Surrogate-model predictions

[ML-HSE06] 4H-SiC [P63mc], nearest-neighbour configuration of one Al atom in place of a host C atom and a single Al atom replacing C: fixed-charge binding energy for Al_C(+1) + Al_C(+1) → Al_C–Al_C(+2) = 1.18 eV
[ML-HSE06] polar orthorhombic HfO2, nearest-neighbour configuration of one W atom in place of a host Hf atom and a vacancy on the O sublattice (remark: shallow levels aren't counted): -3/-4 charge-state transition energy above the VBM = 5.22 eV
[surrogate HSE06] α-quartz SiO2 [P3221], 1NN complex of a single C interstitial with a single N atom replacing O: reaction energy gain for N_O(-1) + C_i(-2) → N_O–C_i(-3) = -1.06 eV
[surrogate r2SCAN] Al2O3, Sb_Al–V_Al pair carrying total charge -1, θ-phase: diffusion barrier = 2.96 eV